# Neural-network predictions for known or invented materials (not simulated directly)

crystal  symmetry  case  functional  remark  result
orthorhombic Ga₂Ba₃N₄  Pnna  -  ML-r2SCAN  -  highest longitudinal phonon frequency at gamma 621 cm-1
Rh5NGa4  P4/mmm  -  ML-r2SCAN  -  resistivity times mean free path along worst axis 23.4 ×10⁻¹⁶ Ω m²
LaHfB12  P4/mmm  -  ML-r2SCAN  -  interband ε2 (1 eV) 8.1
InP/Hg₀.₅₆₂₅Cd₀.₄₃₇₅S heterojunction, pseudomorphic on InP(001)  -  -  ML-HSE06 + SOC  -  predicted first layer's gap 1.41 eV
AuAlAs2S6  C2  at 300 K  ML-r2SCAN+rVV10  -  tunnelling percent of conductivity 9.9
monoclinic ThMgDy₂O₆  P2₁/c  -  ML-r2SCAN shifted to the HSE06 gap  -  direct absorption at 589 nm 0.0 per μm
t-HfO₂ (101)/orthorhombic BaCO₃ (100) heterostructure  -  -  ML-r2SCAN+rVV10 with HSE06 band edges  -  conduction offset (film less substrate) -0.06 eV
monoclinic Ti₂Pm₂O₇  P2₁  -  ML-r2SCAN shifted to the HSE06 gap + SOC  -  Abbe number 26.9
monoclinic Sc₃Hf₃La₂C  C2/m  -  ML-r2SCAN+rVV10  probably metallic, and in good metals electrons carry most of the heat  minimum lattice thermal conductivity 0.556 W/(m K)
triclinic BiIrB₂O₆  P1̄  -  ML-r2SCAN+U  -  log moment slope with log volume 0.38
CdBiSb  C2  -  ML-r2SCAN+rVV10  -  reflectance (650 nm) 66.0 %
orthorhombic Ti₂O₉P₂  Cmce  T = 300 K  ML-r2SCAN  -  heat capacity weighted anharmonic linewidth percent of frequency 2.19
Ca4Ga2SnAsPt2  Immm  -  ML-r2SCAN  -  reflectance (550 nm) 47.3 %
orthorhombic PtMnMgO₄  Imma  -  ML-r2SCAN  -  hole Frohlich coupling 2.02
monoclinic C₇H₉FO₂  C2/c  -  ML-r2SCAN+rVV10 shifted to the HSE06 gap  -  onset of direct absorption at 1 per μm 5.22 eV
orthorhombic OsZn₃Ta₈Mg₃La₃Sr₃  Amm2  -  ML-r2SCAN  -  formation energy with spin-orbit coupling 0.02 eV/atom